Surrogate-model predictions (not first-principles results):

formula; functional; remark; electron barrier from the first layer into the second [eV]
β-Al1.25In0.5Ga0.25O3/β-In0.25Ga1.75O3 on β-Al0.75Ga1.25O3(−201); an ML model of a dielectric-dependent hybrid+SOC; this method failed a lab check; -0.63